Estimated by a model fitted to DFT

CdTe (F-43m), C_Te + V_Te complex with charge -2, zinc-blende / ML-predicted HSE06 / long-range migration barrier: 1.98 eV
YOF (R-3m), +1 state of diffusing N interstitials, rhombohedral / surrogate r2SCAN / rate-limiting migration barrier: 1.4 eV
hafnon, HfSiO4, interstitial C atom in the 0 charge state / ML-predicted r2SCAN / hopping barrier for long-range diffusion: 1.7 eV
In0.5Ga0.5As, with In and Ga in alternate (001) planes (the real alloy is mostly random), Co(i) in the +2 charge state / surrogate r2SCAN / kinetic barrier to long-range diffusion: 0.5 eV